Formula, Symmetry, System, Functional, Surface energy [J/m2]
Pd4C2F, No. 166, (0001)-oriented surface, ML-r2SCAN, 0.31
Sr5CAs4, R-3m, (10-17) surface, ML-PBEsol, 0.55
TaO2, P42/mnm, (110) surface, ML-r²SCAN+rVV10, 1.39
KAg3Se2, C2/m, (001) surface, ML-r2SCAN, 0.29
Th2SiS2, P4/nmm, (101) surface, ML-r2SCAN, 0.94
BiSc4Se2, No. 63, (130)-oriented surface, ML-r2SCAN, 0.65
Zr4AsPt6Se12, No. 191, (11-22)-oriented surface, ML-r2SCAN, 0.54
PdCo3Mn2Si3, No. 13, (010)-oriented surface, ML-r2SCAN, 1.93
Sn2Cu2La, No. 11, (30-1)-oriented surface, ML-r2SCAN, 0.97
Ru4Sn2ThDy3, No. 147, (0001)-oriented surface, ML-r2SCAN, 1.25
GaTaC2, No. 194, (0001)-oriented surface, ML-r2SCAN, 0.99
IrNa2K2O4, No. 14, (10-1)-oriented surface, ML-r2SCAN, 0.49
Zn4Ti2Dy, No. 139, (103)-oriented surface, ML-r2SCAN, 1.65
CdCa2N2, No. 139, (110)-oriented surface, ML-r2SCAN, 0.60
NbGa2S5, No. 12, (010)-oriented surface, ML-r²SCAN+rVV10, 0.47
W11Zn4, P-1, (-221) surface, ML-r2SCAN, 2.83
NiCuBa2Ge2, No. 187, (11-22)-oriented surface, ML-PBEsol, 0.77
Ga4In8La, No. 139, (114)-oriented surface, ML-r2SCAN, 0.45
Li2AlCuSe4, Cm, (010) surface, ML-r²SCAN+rVV10, 0.45
K2Li2HfS4, C2/m, (001) surface, ML-r2SCAN, 0.34
Ag4GeSn3Te8, No. 166, (01-12)-oriented surface, ML-r2SCAN, 0.30
GaTi2SbO8, Immm, (001) surface, ML-r2SCAN, 0.96
ThMoCu4, Cmmm, (151) surface, ML-r2SCAN, 1.70
Pd3In5, No. 193, (11-21)-oriented surface, ML-r2SCAN, 0.77